Surrogate-model predictions

Calculations on tetragonal PdHg(101)/hexagonal Zr3Al3C5(0001) with estimated r2SCAN+rVV10 yield a work of separation of 2.75 J/m².

Calculations on Pnma ZrPtGe(101) on P63/mmc SrIn2P2(0001) with estimated r2SCAN+rVV10 (remark: this method failed a lab check: work of separation) yield a work of separation of 2.07 J/m².

Calculations on cubic TiIr3(111)/tetragonal TiAl(001) with estimated r2SCAN+rVV10 yield a work of separation of 5.72 J/m².

Calculations on monoclinic TaS3(10-2)/cubic ZrN(100) with estimated r2SCAN+rVV10 yield a work of separation of 1.28 J/m².